Properties predicted by machine learning.

non-crystalline Y–Zr–La–O–N (20.9 at.% Y, 12.7 at.% Zr, 7.4 at.% La, 42 at.% O and 17.1 at.% N)
functional: ML-r2SCAN meta-GGA
remark: a learned potential made the glass
dielectric constant κ (static): 23.1

CuAl3 (1 1 1) (#221)
functional: ML-r2SCAN meta-GGA
workfunction: 4.22 eV

Na2Si4O9 (#2)
functional: ML-r2SCAN+rVV10
predicted bandgap energy: 5.31 eV

amorphous Te63Al24Zn13 oxide
functional: ML-r2SCAN+rVV10
remark: a learned potential made the glass
gravimetric density: 5.04 g/cm^3

Cs2MoO4 (#139), V_Cs migration, ion charge: 1, path: the easiest
functional: ML-HSE06 on a learned potential's paths
migration barrier: 0.64 eV

Mg8Pd (1 1 6) (#139)
functional: ML-r2SCAN+rVV10
workfunction: 3.75 eV

Mo3ZnB3 (#139)
functional: ML-r2SCAN meta-GGA
bulk modulus B: 271 GPa

BrF (#19)
functional: ML-r2SCAN+rVV10
remark: without LO-TO splitting
maximum zone-center phonon frequency (no LO-TO splitting): 461 cm⁻¹